Machine-learning estimates, not calculations

surrogate HSE06 gives one Si atom in place of a host La atom immediately neighbouring Sn occupying one La site in hexagonal La2O3 (P-3m1) a binding energy (positive if they attract) (Si_La(+1) + Sn_La(+1) → Si_La–Sn_La(+2)) of 0.32 eV.